# Neural-network predictions (not simulated directly)

Formula; Symmetry; System; Functional; Remark; Result
AlGaAs (87.5% Al)/AlPSb (18.75% Sb) heterojunction on Al₀.₁₂₅Ga₀.₈₇₅P(001); -; -; ML-HSE06 + SOC; this method failed a lab check; valence band offset (Al₀.₈₇₅Ga₀.₁₂₅As relative to AlP₀.₈₁₂₅Sb₀.₁₈₇₅) 0.0 eV
Sr₂UO₅; C2/c, No. 15; (111̄) surface plane; ML-r2SCAN; -; ionization potential (IP) 4.7 eV
RbNbO3; P63/mmc; Rb and Nb on each other's sites, charge: 0; ML-r2SCAN; -; formation energy of a pair of neighbouring anti-site defects 6.2 eV
melt-quenched amorphous YAlBOxNy (Y:Al:B = 94:3:3, O:N = 84:16); -; -; ML-r2SCAN; a learned potential made the glass; ε(0) 19
a-Ga₉₄H₆ (2.404 g/cc); -; -; ML-r2SCAN+rVV10; a learned potential made the glass; energy of formation ΔEf 0.1 eV/atom
Nb₂Mn; Cc, No. 9; -; ML-r2SCAN; -; bulk modulus K 141 GPa
Li₈AlTa₂₁O₄₃; P3, No. 143; -; ML-r2SCAN+D4; -; estimated E_gap 0.5 eV
manganese in aluminum at 550 K; -; -; ML-r2SCAN; -; GB segregation free energy -0.1 eV
BaCuO₂; Cmcm, No. 63; migration of the O vacancy, ion charge: -2, path: the easiest; ML-r2SCAN on a learned potential's paths; -; migration energy 1.1 eV
Ta2CN; I-4m2; (112) surface; ML-r2SCAN; -; workfunction 3.7 eV
Zr (0001)/ML SnS junction; -; -; ML-r2SCAN+rVV10 with HSE06 band edges; this method failed a lab check; ΦBn 1.1 eV
Sr₃NiInO₆; P2₁/c, No. 14; (302̄) surface plane; ML-r2SCAN+U; -; ionization potential (IP) 4.1 eV
Y₃FeMo₆Pd₂O₂₄; P2₁/c, No. 14; -; ML-r2SCAN+U and HSE06; -; total (electronic + ionic) dielectric constant 12
Ba₂MgPd₂; C2/m, No. 12; -; ML-r2SCAN; -; estimated E_gap 0.0 eV
RhSi₄; Imma, No. 74; -; ML-r2SCAN, from the Fermi surface; -; average unscreened plasma frequency 3.5 eV
Hf2NbGe2I2Br14; Cc; -; ML-r2SCAN+rVV10; -; directionally averaged lattice thermal conductivity κl at 300 K for a monoisotopic composition (Peierls–Boltzmann equation, r2SCAN) 0.4 W/m·K
Cs2K2Tl4InBr5Cl6; P-1; -; ML-r2SCAN+rVV10; -; CBM effective mass 1.2 m₀
FeCoNiGe₂; P2₁, No. 4; -; ML-r2SCAN; -; free-carrier plasma frequency 2.2 eV
BaTa3Nb3Ag18Se27; P1; -; ML-r2SCAN+rVV10; -; estimated E_gap 0.5 eV
tantalum in tungsten at 600 K; -; -; ML-r2SCAN; -; GB segregation free energy -0.2 eV
Cs2CeI4Cl2; C2/m; neutral Cs vacancy, Cs-rich; ML-r2SCAN+rVV10; -; formation enthalpy 5.0 eV
amorphous Sc₂O₃-doped PbO (6.4 mol% Sc₂O₃); -; -; ML-r2SCAN with HSE06's shift; "a learned potential made the glass; this method failed a lab check"; estimated Tauc bandgap Eg 2.6 eV
ScB₂; P6/mmm, No. 191; -; ML-r2SCAN, quasi-harmonic to first order; -; direction-averaged linear expansion coefficient αL(300 K) computed with the r2SCAN functional 6 ×10⁻⁶ K⁻¹
NaNiPO₄; Pnma, No. 62; (102) surface plane; ML-r2SCAN+U; -; surface energy per unit area 0.9 J/m²
C₆H₄AgN₃O₃; P2₁/c, No. 14; -; ML-r2SCAN+rVV10; -; estimated E_gap 2.2 eV
Y3Au2Al4; C2/m; -; ML-r2SCAN; -; formation energy from the elements -0.7 eV/atom
ScHfNi₂Ga₄; Amm2, No. 38; -; ML-r2SCAN; -; free-carrier plasma frequency 3.5 eV
a-In₀.₈₇Sn₀.₀₇Ga₀.₀₆O₁.₅₃₅; -; -; ML-r2SCAN; a learned potential made the glass; ε(0) 16
ZrGe on AlGaN2(0001); -; -; ML-r2SCAN with HSE06 band edges; this method failed a lab check; ΦBn 1.7 eV
SiO2; P42/mnm; Si vacancy; ML-r2SCAN with HSE06 band edges; further charges may be stable; (1+/0) donor level above the valence band 1.0 eV
AcBO₃; P2₁/m, No. 11; (101̄) surface plane, from the bulk band edges; ML-r2SCAN; -; ionization potential (IP) 5.9 eV
In0.1875Al0.8125P/GaAs0.375P0.625 on GaAs(001); -; -; ML-HSE06 + SOC; this method failed a lab check; valence band offset (In₀.₁₈₇₅Al₀.₈₁₂₅P relative to GaAs₀.₃₇₅P₀.₆₂₅) -0.7 eV